K2Cu2TiTe4 (P42/mcm) by ML-r2SCAN meta-GGA -> average electron effective mass 1.0 m_e
K3Sr3Sb2P (P-62m) by ML-r2SCAN+rVV10 -> average electron effective mass 0.26 m_e
SrBON (P21/c) by ML-r2SCAN meta-GGA -> average electron effective mass 0.6 m_e
Bi2Cu2HfO4Se2 (I4/mmm) by ML-r2SCAN meta-GGA -> average electron effective mass 0.23 m_e
CsSn2I5 (C2/m) by ML-r2SCAN+rVV10 -> average electron effective mass 0.3 m_e
C18H16N4O2S (P1) by ML-r2SCAN+rVV10 -> average electron effective mass 7 m_e
Cs2WO2F4 (C2/c) by ML-r2SCAN meta-GGA -> average electron effective mass 16 m_e
SnNiF4 (I4/mcm) by ML-r2SCAN meta-GGA -> average electron effective mass 1.2 m_e
sodium orthoplumbate (P-1) by ML-r2SCAN meta-GGA -> average electron effective mass 0.5 m_e
KDyTe2 (R-3m) by ML-r2SCAN meta-GGA -> average electron effective mass 0.5 m_e
Ba14SnTe4Se12 (I4/mmm) by ML-r2SCAN+rVV10 -> average electron effective mass 0.5 m_e
BaZn2(OH)6·2H2O (P21/c) by ML-r2SCAN meta-GGA -> average electron effective mass 0.5 m_e
CsCuMnF6 (P-1) by ML-r2SCAN+U -> average electron effective mass 6 m_e
Dy2Co(SO4)2(TeO3)2 (P-1) by ML-r2SCAN+U -> average electron effective mass 18 m_e
CsNaTl2Cl8 (I-4) by ML-r2SCAN+rVV10 -> average electron effective mass 0.8 m_e
CdBeTe2 (Cm) by ML-r2SCAN+rVV10 -> average electron effective mass 0.4 m_e
BaY2Te3S (Pnma) by ML-r2SCAN+rVV10 -> average electron effective mass 0.5 m_e
C14H11F2N3S (P-1) by ML-r2SCAN+rVV10 -> average electron effective mass 7 m_e
TiAl2(PO4)2(OH)2·8H2O (P-1) by ML-r2SCAN+U -> average electron effective mass 29 m_e
Sn2H12S4I3Cl9 (R-3) by ML-r2SCAN+rVV10 -> average electron effective mass 0.7 m_e
Mg3Sc2TlC2Br5 (C2/c) by ML-r2SCAN+rVV10 -> average electron effective mass 1.0 m_e
NaCrCoReSnO8 (P-1) by ML-r2SCAN+U -> average electron effective mass 3 m_e
Fr6Si10O23 (P-62m) by ML-r2SCAN meta-GGA -> average electron effective mass 0.5 m_e
MoSb14O24 (P1) by ML-r2SCAN meta-GGA -> average electron effective mass 5 m_e